Estimates, from a fitted model

For each compound: ML-estimated bandgap [eV]; ML-estimated Debye θ [K]; ML-estimated atomic volume [Å³/atom]; ML-estimated elastic modulus [gigapascals]; ML-estimated thermal conductivity [W m⁻¹ K⁻¹]
Ca3Se4 is 1.9 265 26.1 61 1.70
AlAs4 is 0.9 300 21.8 86 3.74
Tl2YGaTe4 is 0.8 146 31.7 35.6 0.449
ZnIn1.8Bi0.2O6 is 2.8 387 12.33 126 4.59
Ti0.4Al0.6O2 is 3.7 788 10.12 282 6.7
Bi0.51Na1.49Se2.01 is 1.4 171 26.1 26.3 0.72
NaCa0.9Pb0.1BO3 is 5.0 473 12.07 88 2.22
RbAsS2 (Pbca, no. 61) is 2.4 169 29.2 19.5 1.24